Neural-network predictions for materials that may not exist (not simulated directly)

## C₃₂H₂₂CuF₂N₆S₄ (space group C2/m)
ML-r²SCAN, quasi-harmonic to first order results
mean linear thermal expansion coefficient at room temperature from r2SCAN: 19.8 ppm/K

## N3 Na1 Sc4 (space group P6₃/mmc)
ML-r²SCAN, quasi-harmonic to first order results
mean linear thermal expansion coefficient at room temperature from r2SCAN: 10.7 ppm/K